Estimated by a model fitted to DFT

Task: estimate the estimated r2SCAN+rVV10 result for Ba2Nb5O9(001) with a ZrN(100) overlayer.
Answer: work of interfacial separation 1.54 J/m2

Task: estimate the estimated r2SCAN+rVV10 result for ScPt(110) with a TaNi3(010) overlayer.
Answer: work of interfacial separation 3.92 J/m2

Task: estimate the estimated r2SCAN+rVV10 result for Sr(001) on LaB6(111) (calcium hexaboride structure) (remark: this method has passed no lab check, and failed one on pairs that react).
Answer: work of separation (WoS) 1.28 J/m2

Q: What does estimated r2SCAN+rVV10 give for InGaSb2(100) [zincblende (110)] with a TaMoN(001) overlayer (remark: this method failed a lab check: work of separation)?
A: The work of interfacial separation is 0.88 J/m2.

Q: What does estimated r2SCAN+rVV10 give for LaRu2(111) with a TiIr3(110) overlayer?
A: The work of interfacial separation is 3.8 J/m2.

Task: estimate the estimated r2SCAN+rVV10 result for Pm-3m LaSn3(110) on Fm-3m NaBr(110) (remark: this method failed a lab check: work of separation).
Answer: work of interfacial separation 0.42 J/m2

Task: estimate the estimated r2SCAN+rVV10 result for the Rh(001)/ReB2(10−10) (rhenium diboride type) interface (remark: this method has passed no lab check, and failed one on pairs that react).
Answer: work of separation (WoS) 5.61 J/m2

Task: estimate the estimated r2SCAN+rVV10 result for LiBr(110) with a ScAuSn(110) overlayer.
Answer: work of interfacial separation 0.65 J/m2